## strontium gallate (Pna2_1)
ML-r2SCAN results
strongest infrared line: 595 cm-1

## yttrium aluminum vanadium oxide (YAl3V4O12) (Pmn2_1)
ML-r²SCAN+U and HSE06 results
strongest infrared line: 499 cm-1

## barium zinc manganese telluride (BaZnMnTe3) (Cmcm)
ML-r²SCAN+rVV10 and PBEsol+U results
strongest infrared line: 118 cm-1

## Pb3ZrTi2O9 (Cm)
ML-r2SCAN results
strongest infrared line: 191 cm-1

## Ca2Ag2NiO2Se2 (I4/mmm)
ML-r²SCAN and PBEsol+U results
strongest infrared line: 349 cm-1

## Cs8Ba3MnH16 (P21)
ML-r2SCAN results
strongest infrared line: 506 cm-1

## Pr2Sc2SeSO10 (P-1)
ML-r2SCAN results
strongest infrared line: 704 cm-1

## orthorhombic perovskite lanthanum chromite
ML-r2SCAN results
strongest infrared line: 405 cm-1

## YGaSeTe (P-6m2)
ML-r²SCAN+rVV10 and r²SCAN results
strongest infrared line: 155 cm-1

## Nd2InO3N (I4mm)
ML-r2SCAN results
strongest infrared line: 228 cm-1

## Na3Sc2(BO3)3 (R-3c)
ML-r2SCAN results
strongest infrared line: 1199 cm-1

## copper gold oxide (CuAu2O4) (I4_1/a)
ML-r2SCAN results
strongest infrared line: 620 cm-1

## calcium zirconium oxide (Ca2Zr7O16) (R-3)
ML-r2SCAN results
strongest infrared line: 348 cm-1

## Mg2In3TiS8 (R-3m)
ML-r²SCAN and HSE06 results
strongest infrared line: 242 cm-1

## K3NbIrF11 (Cc)
ML-r²SCAN and HSE06 results
strongest infrared line: 581 cm-1

## lanthanum technetium oxide (La6TcO12) (R-3)
ML-r²SCAN and HSE06 results
strongest infrared line: 287 cm-1